Estimated by a model fitted to DFT

3C-SiC, C-site N with an adjacent C vacancy, q = +3 by estimated r2SCAN => migration barrier 4.77 eV
silicon, Au interstitial, q = -1 by surrogate HSE06 => hopping barrier for long-range diffusion 0.65 eV
TiO2 (I41/amd), iron hopping via vacancies, anatase, on Ti's site, paired with a vacancy of Ti, charge 0 by ML-estimated HSE06 => migration barrier 2.34 eV
InP, +3 state of the Al interstitial, zinc-blende by ML-estimated HSE06 => migration enthalpy 1.52 eV
ZrO2 (P21/c), Ru(i) in the +3 charge state, monoclinic by surrogate r2SCAN => migration barrier 3.15 eV
HfZrO4 (Pc), migration of interstitial Se, ordered ferroelectric, charge 0 by estimated r2SCAN => migration barrier 0.95 eV
Ir (Fm-3m), Ga_Ir–V_Ir complex, fcc by surrogate r2SCAN => migration enthalpy 2.31 eV
zinc-blende AlAs, Si_As with a neighbouring V_As, q = -2 by ML-estimated r2SCAN => activation energy for migration 2.73 eV